# Surrogate-model predictions for known or invented materials

1. KVHBP2O9 (P-1): ML-r2SCAN+U electron band mass 14.3 m_0
2. Li3Zn4SbS8 (P-4): ML-r2SCAN static k value 8.6